# ML estimates for materials that may not exist (not calculations)

[ML-r²SCAN+rVV10] Pm-3m YMg(100) on Pm-3m NbO(100) (remark: this method failed a lab check): work of separation (WoS) = 2.94 J/m2
[ML-r²SCAN] C3Ga2Mn3Se2Ti7 (Cm): ω_p = 1.81 eV
[ML-r²SCAN on a learned potential's paths] Co4GeO12Tc3 (P2), Co vacancy diffusion, ion charge: 2, path: the easiest: migration energy = 1.10 eV
[ML-r²SCAN+rVV10] C12H8Cl2FeAs4 (Pnnm), (100) surface: E_surf = 0.15 J/m2
[ML-r²SCAN] AlSn/amorphous ZrO2, interfacial oxygen 2 nm⁻² (remark: a learned potential made the glass; this method failed a lab check): effective metal work function = 3.68 eV
[ML-r²SCAN] C12H20N2O2S (P21), (100) surface, from the bulk band edges: ionisation energy = 5.13 eV
[ML-r²SCAN with HSE06 band edges] Zr2Si on InAlP2(001) (remark: this method failed a lab check): Schottky barrier Φ_n = 1.00 eV
[ML-r²SCAN+rVV10] amorphous 85HfO2–15CaO (mol%) (remark: a learned potential made the glass): Young's modulus of elasticity = 136 GPa